hafnium zirconium oxide (Hf2Zr3O10) (P-1) / ML-r2SCAN meta-GGA / K0 207 GPa
film of Sr2ZnN2(110) (I4/mmm) on molybdenum ditelluride (0001) (P63/mmc) / ML-r2SCAN+rVV10 with HSE06 band edges / VBM of the film relative to the substrate 0.40 eV
melt-quenched amorphous Ga0.57Ti0.32Zr0.11O1.715 / ML-r2SCAN+rVV10 (remark: a learned potential made the glass) / formation energy per atom -2.67 eV atom⁻¹
rhenium gallium arsenide (ReGa26As27) (F-43m) / ML-r2SCAN meta-GGA (remark: without LO-TO splitting) / top zone-centre optical mode 278 cm⁻¹
copper vanadium aluminum oxide (Cu2VAlO6) (I4/m), neutral vacancy on the O sublattice (v_O), under oxygen-rich conditions / ML-r2SCAN meta-GGA / E_form 2.41 eV
indium nitride (11-20) (P63mc) covered by NdCd(100) (Pm-3m) / ML-r2SCAN+rVV10 with HSE06 band edges (remark: this method failed a lab check; 4f levels left out) / electron Schottky barrier -0.79 eV
lutetium niobium nitride (Lu3Nb2N6) (I4/mmm), (103) face / an ML model of the study of adsorption in HSE06+D4 (starting from r2SCAN's structures) / adsorption energy ΔE_Cl calculated with HSE06+D4 -3.05 eV
film of iron diselenide (101) (Pnnm) on Mg2NF(001) (I41/amd) / ML-r2SCAN+rVV10 with HSE06 band edges / VBM of the film relative to the substrate 0.29 eV
Al1 O16 V3 W4 Zn4 (Fddd) / ML-HSE06 hybrid DFT / ε∞ 5.35
(11-20)-oriented intermetallic NbCo3Ni2 surface (P-3m1) / an ML model of the study of adsorption in HSE06 (starting from r2SCAN's structures) / adsorption energy E_ads of OH calculated with the HSE06 hybrid functional -1.31 eV
thallium magnesium protactinium oxide (Tl3Mg2PaO6) (C2/m) / ML-HSE06 hybrid DFT / estimated band gap Eg 2.03 eV
platinum palladium silicide (Pt4PdSi3) (Pmm2) / ML-r2SCAN meta-GGA / shear modulus of elasticity 63 GPa
Ba0.5Sr0.5Zr0.75Ti0.25O3/SrZrO3 on LaAl0.75In0.25O3(001) / an ML model of a dielectric-dependent hybrid+SOC (remark: this method failed a lab check) / CBM of the second layer relative to the first layer 1.11 eV
amorphous Si91Nb9 oxynitride with 71% N / ML-r2SCAN with HSE06's shift (remark: a learned potential made the glass; this method failed a lab check) / estimated band gap energy by the Tauc method 3.46 eV
Ag1 P2 S6 V1 (P1) / ML-r2SCAN+rVV10 and HSE06 / static dielectric constant 10.6
C dissolved in Pd at 600 K / ML-r2SCAN meta-GGA / Gibbs energy of GB segregation -0.25 eV
nickel bismuthide gate on a-SiO2 / ML-r2SCAN meta-GGA (remark: a learned potential made the glass; this method failed a lab check) / effective work function (EWF) 4.10 eV
copper indium vanadium selenide (Cu2InVSe4) (Ama2) / ML-G0W0 with spin-orbit coupling / estimated band gap Eg 1.47 eV
gadolinium scandium niobium oxide (Gd2ScNbO7) (Imma) / ML-r2SCAN meta-GGA (remark: without LO-TO splitting) / top zone-centre optical mode 830 cm⁻¹
VCrAlB2 (Cmcm) / ML-r2SCAN meta-GGA / intrinsic resistivity at 300 K 29.6 uOhm cm
zinc tin fluoride (ZnSnF6) (Fm-3m) / ML-r2SCAN meta-GGA / shear modulus of elasticity 36.3 GPa
SrCuScS3 (P21/m), (121) surface / ML-r2SCAN+rVV10 / ionisation energy 4.24 eV
Gd1 Mn2 Nb1 O50 Sn22 (Cc) / ML-r2SCAN meta-GGA / electron band mass 0.30 m0
(112)-oriented intermetallic Fe5Co6Al surface (Immm) / ML-r2SCAN meta-GGA / meta-GGA (r2SCAN) adsorption energy for *N -0.72 eV
platinum(001)/MoN-terminated δ-MoN-structured molybdenum mononitride (11−20) interface / ML-r2SCAN+rVV10 (remark: this method failed a lab check) / work of separation W_sep 3.98 J/m²
melt-quenched amorphous Zr0.89Ba0.11OxNy (N/(N+O) = 0.59) / ML-r2SCAN+rVV10 (remark: a learned potential made the glass) / dens. 5.48 g/cm³
C13H15NO2 (P-1) / ML-r2SCAN meta-GGA / hole effective mass mp* 9.4 m0
C3 Ge2 Tc6 Ti12 (Pmmm) / ML-r2SCAN meta-GGA / average linear thermal expansion coefficient at 300 K 6.8 ×10⁻⁶ K⁻¹
melt-quenched amorphous Ta0.81B0.19O2.31 / ML-r2SCAN meta-GGA (remark: a learned potential made the glass) / dielectric constant κ (static) 16.0
amorphous Mo74B26 / ML-r2SCAN meta-GGA (remark: a learned potential made the glass) / formation energy per atom 0.06 eV atom⁻¹
Cs2 S4 Se2 Ti1 (R3m) / ML-r2SCAN+rVV10 / shear modulus of elasticity 10.0 GPa
rubidium sodium lutetium oxide (Rb2Na3Lu5O10) (R-3m) / ML-HSE06 hybrid DFT / estimated band gap Eg 5.09 eV